At the ML-r²SCAN with hybrid band edges level, the a-Si₀.₆In₀.₄O₁.₈/GaN interface (remark: a learned potential made the glass; this method failed a lab check) shows a CBO (barrier for electrons) of 0.71 eV.
According to ML-r²SCAN, a La₂Sb/β-Ga₂O₃(001) Schottky junction has an interface energy per unit area of -4.06 J/m².